Machine-learned estimates follow: all values approximate what the named method would give, and none is a calculation or measurement. Some random noise has been added.

Result for the Cr(110)/fluorite-type SrF2(111) interface after the addition of B at an areal density of 13.9 nm^-2 (remark: not checked against measurements), ML-estimated r2SCAN level, relaxed interfacial work of separation: 0.3 J/m².
The ML-estimated r2SCAN functional places the work of separation (relaxed separated slabs minus the joined interface, per unit area, with the impurity on its preferred side) for an interface holding a sheet density of 3.6e14 Al atoms per cm² between Ag(111) and orthorhombic perovskite-type LaScO3(001) (remark: not checked against measurements) at 0.8 J/m2.
Density functional theory with ML-estimated r2SCAN puts the work of separation after relaxation for an interface holding 2.29 ML of B between Bi(0001) and Ti-ended Ti2AlN(0001) (211 MAX structure) (remark: not checked against measurements) at 1.31 J/m².
ML-estimated r2SCAN+rVV10 interfacial work of separation for an overlayer of Ag(111) on ZrN(001) (rock salt structure) with 11.5 atoms of N per square nanometre at the buried interface (remark: this method has passed no lab check, and failed one on pairs that react): 0.8 J/m².
For the Re(0001)-on-wurtzite-type ZnO(10-10) interface carrying Cl at an areal density of 6.0 nm^-2 (remark: not checked against measurements), we find the ML-estimated r2SCAN relaxed work of separation (cost per unit area of detaching the film, with the impurity on the more favourable face) to be 0.23 J/m2.
If ML-estimated r2SCAN+rVV10 is used for CuAu(101) on WO2(100) (tugarinovite structure) with C at a dose of 7.2e14 cm^-2 between them (remark: this method has passed no lab check, and failed one on pairs that react), the resulting work of separation is 1.1 J/m2.
For the Ta(110)/rhombohedral trifluoride-type AlF3(10-10) interface with H at a coverage of 3/4 ML (remark: this method failed a lab check: a work of adhesion's change between two substrates), the interfacial work of separation at the ML-estimated r2SCAN+rVV10 level of theory is 0.82 J/m2.
Entry for the In(101)/Si2N2O(010) (sinoite structure) interface after the addition of B at 1 monolayer coverage (remark: this method failed its lab check): ML-estimated r2SCAN+rVV10 relaxed adhesion energy (work per area to split the interface, minimized over which surface keeps the impurity) = about 0.9 J/m².
For the impurity-modified work of separation for an overlayer of Re(0001) on CrB-type VB(111) with 3.8 atoms/nm² of Ti at the buried interface (remark: this method has passed no lab check, and failed one on pairs that react), the ML-estimated r2SCAN+rVV10 value is 4.4 J/m2.
Here the relaxed work of separation (impurity left on the energetically preferred surface) for NiSi(011) (MnP structure) covered first with an amount of N equivalent to 1/2 ML and then with Cu(001) (remark: not checked against measurements) is given by ML-estimated r2SCAN as 1.91 J/m2.
For the TiN(001)/β-YF3-type YF3(010) interface with 13.6 atoms of H per square nanometre (remark: this method failed a lab check: a work of adhesion's change between two substrates), the film-substrate work of separation (including relaxation, with the impurity remaining on the surface where it is more stable) expected from ML-estimated r2SCAN+rVV10 is 0.4 J/m2.
For CuZn(110) in contact with wurtzite-type GaN(10-10) across an interface containing B at a coverage of 0.88 ML (remark: not checked against measurements), the relaxed separation work expected from ML-estimated r2SCAN is about 2.2 J/m2.
Q: What is the ML-estimated r2SCAN work of separation (relaxed, with the impurity staying on whichever surface gives the lower energy) for the interface between Ta(110) and rhombohedral trifluoride-type AlF3(01-12) containing 1.2e15 atoms/cm² of F (remark: not checked against measurements)? A: 0.74 J/m2.
